Approximate values: calculated results with some random noise added.

The approximate r2SCAN with HSE06 band edges value of the Schottky barrier Φ_p for the Cd/InAlP2(001) contact (remark: this method failed a lab check: a barrier's change between two contacts on one III–V crystal; this method failed a lab check: a barrier's change between two nitrides or other such compounds on Si or Ge) is about 0.25 eV.
For the conduction-band offset (MgBr2 minus WSe2) for monolayer MgBr2 stacked on monolayer WSe2, the approximate r2SCAN+rVV10 with HSE06 band edges value is about 1.6 eV.
Note on H hopping between interstitial positions in nickel monosilicide (Pnma, orthorhombic): upper bound for the barrier height of long-range 3-D migration with approximate r2SCAN is 0.64 eV.
For a system consisting of Si on C's site next to Ti on Si's site in 4H-SiC (P63mc), the approximate HSE06 binding energy E_b for Si_C (q = +1) + Ti_Si (q = 0) + 2 h⁺ → (Si_C-Ti_Si) (q = +3) (positive means attraction) is about 1.2 eV.
Modelling a Σ9(221) grain boundary in Cu with O in hole 1 with approximate r2SCAN, one finds that the segregation energy normalised per defect is about -0.7 eV.
Checked the approximate HSE06 total energy with the impurity replacing As in the first atomic layer of GaAs minus that with it at the main interface site for Te in place of As or P at the interface of In0.5Ga0.5P on GaAs(001) (1.56×10¹⁴ per cm²) and got -0.05 eV.
For monolayer PtTeS stacked on monolayer WSTe (remark: unreliable, as it has next to no gap; this method failed a lab check: barrier for holes), the valence-band offset (WSTe minus PtTeS) expected from approximate r2SCAN+rVV10 with HSE06 band edges is about 1.3 eV.
For the conduction-band offset (Mg0.6Hf0.4O1.4 minus InGaAs2) of a-Mg0.6Hf0.4O1.4 on an InGaAs2 substrate (remark: a learned potential made the glass; this method failed its lab check), approximate r2SCAN with hybrid band edges yields 2.80 eV.
Density functional theory with approximate HSE06 puts the metastable trap depth E_c − E_t (+1/0) for Sr_Zr–Ta_Zr in m-zirconia (remark: the host may rearrange around Sr_Zr–Ta_Zr(+1)) at 3.8 eV.
